Surrogate-model predictions for materials that may not exist:

* rhombohedral NiMn(PO4)2 [#146], T = 300 K: ML-r²SCAN+U+rVV10 lattice thermal conductivity κ_pure of isotopically pure material 8.0 W m-1 K-1